Surrogate-model predictions

crystal & symmetry & case & theory & remark & result \\
\hline
4H-SiC & - & C vacancy in the first coordination shell of Sc on the C sublattice & ML-HSE06 & - & pair binding energy at total charge +1 2.74 eV \\
Si-I & - & B_Si substitution beside silver substituting for silicon & ML-estimated HSE06 & - & binding energy of the 0 complex 0.64 eV \\
cuprite Cu2O & - & Ca on the Cu site next to Sn in place of one Cu atom & surrogate HSE06 & - & binding energy (positive if they attract) (between neutral defects) 1 eV \\
monoclinic HfO2 & P21/c & complex of a S_O substitution and Y in place of one Hf atom & ML-HSE06 & shallow levels aren't counted & (-1/-2) level measured from the valence band maximum 5.67 eV \\
wurtzite AlN & P63mc & nearest-neighbor pair of N in place of one Al atom and Mg replacing an Al atom & ML-predicted HSE06 & shallow levels aren't counted & energy of the -3/-4 transition above the valence band top 5.14 eV \\
MgO & Fm-3m & iodine atom occupying an oxygen site next to an extra, interstitial lithium atom & ML-estimated HSE06 & shallow levels aren't counted & transition level for +2/0 relative to the VBM 5.71 eV \\
TiN & - & substitutional Al on the N sublattice diffusing with a N vacancy, rock-salt & estimated r2SCAN & - & diffusion barrier 4.5 eV \\
HfZrO4 & Pc & nearest-neighbor pair of Zn in place of one Zr atom and a Ti_Zr substitution, an ordered alloy & ML-HSE06 & - & neutral complex dissociation energy 0.38 eV \\
rutile TiO2 & - & Cu at an interstitial site with the F_O substitutional defect as its nearest neighbour & surrogate HSE06 & - & complex binding energy, F_O(+1) + Cu_i(+1) → F_O–Cu_i(+2) 0.03 eV \\
SiGe, ordered as zinc blende (the real alloy is random) & - & substitutional Be on the Si sublattice beside B in place of one Si atom & ML-estimated HSE06 & - & binding energy (attraction positive) for B_Si(-1) + Be_Si(-2) → B_Si–Be_Si(-3) -0.69 eV \\
bixbyite Sc2O3 & - & Zn-on-Sc substitution as a nearest neighbour of the Ta_Sc substitutional defect & surrogate HSE06 & - & fixed-charge binding energy (q = +2) 0.33 eV \\
cubic BAs & F-43m & F at an interstitial site directly beside Mg substituting for B & ML-HSE06 & - & charge-conserving binding energy for Mg_B(-1) + F_i(-1) → Mg_B–F_i(-2) 0.06 eV \\
germanium & - & interstitial Na beside a Li interstitial & ML-HSE06 & - & binding energy of the pair in charge state +2 -0.2 eV \\
BN & F-43m & substitutional I on the N site immediately neighbouring the B vacancy & ML-HSE06 & shallow levels aren't counted & energy of the +1/0 transition above the valence band top 2.99 eV \\
α-quartz SiO2 & - & Te-on-O substitution next to the Sb_Si substitutional defect & ML-estimated HSE06 & - & binding energy evaluated at the valence band's top -0.76 eV \\
GaN & P63mc & O interstitial [+2], wurtzite & ML-HSE06 & - & kinetic barrier to long-range diffusion 2.24 eV \\